Q: What does ML-r2SCAN+rVV10 give for the (101) surface of KNaHfBe6Cd2S11 (space group C2/m) (from the bulk band edges)?
A: The ionisation energy is 5.8 eV.